Estimates, from a fitted model

For each compound: ML-estimated index n; ML-estimated shear modulus [gigapascals]; ML-estimated Debye temperature Θ_D [K]; ML-estimated mean atomic volume [Å³]
RbNd2NbO6 2.02 48.1 360 15.6
Ho₂Se₃ 2.73 29.1 230 27
K₃TiF₆ (space group P2₁/c) 1.39 16.7 320 16.8
K₂MoO₆H₄ 1.59 10.2 270 13.5
PF3 1.33 3.73 160 17.5
C0.95N0.05 2.42 92 960 9.0
MnSiNiO₄ 1.85 64 570 10.6
CaC2N2O2 1.77 30.7 450 11.3